1. In0.375Ga0.625As0.4375Sb0.5625/AlAs0.3125Sb0.6875 on InP(110): ML-HSE06+SOC (remark: this method failed a lab check) valence band offset of In$_{0.375}$Ga$_{0.625}$As$_{0.4375}$Sb$_{0.5625}$ with respect to AlAs$_{0.3125}$Sb$_{0.6875}$ 0.4 eV
2. Zn$_{4}$Se$_{6}$S$_{18}$ (C2/m): ML-r²SCAN+rVV10 effective mass (holes) 1.2 m_0
3. BaAg2Ga (R-3m): ML-r²SCAN estimated band gap 0.0 eV
4. Au$_{4}$PtPd$_{3}$ (Pmmm): ML-r²SCAN ω$_{p}$ 5.8 eV
5. InSbTe$_{3}$ (R3m): ML-r²SCAN and r²SCAN+rVV10 ε(0) 79
6. LaAsO$_{3}$ (P2$_{1}$/m): ML-r²SCAN r2SCAN-calculated ε$_{inf}$ 4.6
7. V (110)–Re-terminated ReB$_{2}$ (0001) interface: ML-r²SCAN+rVV10 (remark: this method failed a lab check) work of separation 5.9 J m⁻²
8. As$_{2}$O$_{2}$S (C2/m), $\mathrm{O_{As}}$: ML-HSE (remark: further charges may be stable) ε(0/−1) − E$_{v}$ 0.7 eV
9. Ag$_{2}$Te$_{3}$I$_{2}$ (R$\bar{3}$m): ML-r²SCAN+rVV10 B$_{0}$ 27 GPa
10. Pd$_{3}$Tm$_{4}$Ge (Pmm2): ML-r²SCAN ω$_{p}$ 3.3 eV
11. SrGdMnCrO6 (P21): ML-r²SCAN+U+rVV10 CBM effective mass 1.6 m_0
12. amorphous As40Ge10Se50: ML-r²SCAN+rVV10 (remark: a learned potential made the glass) Young's modulus E 17 GPa